Mg11Ni24SnO36 (space group Cmmm) by ML-r2SCAN+U shifted to the HSE06 gap → real refractive index (589 nm) 2.20
Lu₂Sc₂O₄(OH)₂Se (space group R3m, No. 160) by ML-r2SCAN shifted to the HSE06 gap → real refractive index (589 nm) 2.17
Ag₆MoO₆ (space group Immm, No. 71) by ML-r2SCAN shifted to the HSE06 gap with spin–orbit coupling → real refractive index (589 nm) 2.89
K₄Cu₃O₂(BO₃) (space group Aea2, No. 41) by ML-r2SCAN+U shifted to the HSE06 gap → real refractive index (589 nm) 1.80
Zn2SnS4 (space group I-42m) by ML-r2SCAN shifted to the HSE06 gap → real refractive index (589 nm) 2.51
C₁₀H₈F₃LiN₄O (space group P1̄, No. 2) by ML-r2SCAN+rVV10 shifted to the HSE06 gap → real refractive index (589 nm) 1.72
In₂I₃ (space group P2₁/c, No. 14) by ML-r2SCAN+rVV10 shifted to the HSE06 gap → real refractive index (589 nm) 2.76
C₇H₁₃Cl₃HgAs₂ (space group Cc, No. 9) by ML-r2SCAN+rVV10 shifted to the HSE06 gap → real refractive index (589 nm) 1.91
SnP₂WO₈ (space group Cmmm, No. 65) by ML-r2SCAN+U shifted to the HSE06 gap → real refractive index (589 nm) 2.04
Li₆CaCl₈ (space group Fm3̄m, No. 225) by ML-r2SCAN shifted to the HSE06 gap → real refractive index (589 nm) 1.70
C28H22V4O2 (space group P-1) by ML-r2SCAN+rVV10 shifted to the HSE06 gap → real refractive index (589 nm) 2.06
Hg₃OF₄ (space group P2₁3, No. 198) by ML-r2SCAN shifted to the HSE06 gap → real refractive index (589 nm) 2.03
C18O20Ru2 (space group P21/c) by ML-r2SCAN+rVV10 shifted to the HSE06 gap → real refractive index (589 nm) 1.96
C₁₅H₁₃ICl₂OS (space group P1̄, No. 2) by ML-r2SCAN+rVV10 shifted to the HSE06 gap → real refractive index (589 nm) 1.92
NaIn₅S₈ (space group F4̄3m, No. 216) by ML-r2SCAN shifted to the HSE06 gap → real refractive index (589 nm) 2.69
MnLa₂S₄ (space group C2/m, No. 12) by ML-r2SCAN shifted to the HSE06 gap → real refractive index (589 nm) 2.69